Task: estimate the ML-r²SCAN result for the (01-18) surface of Sr2ZnO2Se (space group R3m).
Answer: E_vac − E_VBM 4.3 eV

Q: What does ML-r2SCAN+rVV10 give for the Fr2RbBiF6 (100) surface (space group I4/m)?
A: The E_vac − E_VBM is 6.0 eV.

Task: estimate the ML-r²SCAN result for the Dy2MnPdO6 (11-1) surface (space group P2_1/c) (remark: 4f levels left out).
Answer: E_vac − E_VBM 5.2 eV

Task: estimate the ML-r2SCAN+rVV10 result for the NaKMg4Sb2O2 (100) surface (space group P4/mmm).
Answer: E_vac − E_VBM 3.0 eV

Task: estimate the ML-r2SCAN+rVV10 result for the (150) surface of Be5S2Te4 (space group C2221).
Answer: E_vac − E_VBM 5.5 eV

Task: estimate the ML-r²SCAN result for the GaAlO3 (0001) surface (space group R-3).
Answer: E_vac − E_VBM 6.8 eV

Q: What does ML-r2SCAN+rVV10 give for the BP2S6 (110) surface (space group Fdd2)?
A: The E_vac − E_VBM is 6.1 eV.

Q: What does ML-r²SCAN give for the (10-10) surface of Na3LiAg12Se8 (space group P-3)?
A: The E_vac − E_VBM is 4.8 eV.

Task: estimate the ML-r2SCAN+rVV10 result for the NaCd3Pd(PO4)3 (110) surface (space group C2/c).
Answer: E_vac − E_VBM 5.1 eV

Q: What does ML-r2SCAN+rVV10 give for the Pb3Ga2O6 (001) surface (space group I4/mmm)?
A: The E_vac − E_VBM is 4.5 eV.

Task: estimate the ML-r2SCAN+rVV10 result for the LiCa3Zr3TaO12 (001) surface (space group P2_1).
Answer: E_vac − E_VBM 5.6 eV

Task: estimate the ML-r²SCAN result for the LaYTeO6 (011) surface (space group P2_12_12_1).
Answer: E_vac − E_VBM 5.8 eV

Q: What does ML-r²SCAN give for the (001) surface plane of MgIn2S4 (magnesium indium sulfide) (space group P-1)?
A: The E_vac − E_VBM is 6.6 eV.

Task: estimate the ML-r2SCAN+rVV10 result for the 1:2 ordered perovskite barium magnesium tantalate (01-12) surface.
Answer: E_vac − E_VBM 5.7 eV

Task: estimate the ML-r2SCAN+U result for the (001) surface plane of WO3 (tungsten trioxide) (space group P2_1/c).
Answer: E_vac − E_VBM 8.1 eV

Q: What does ML-r2SCAN+rVV10 give for the ScSb3S6 (001) surface (space group P2_1/m)?
A: The E_vac − E_VBM is 5.9 eV.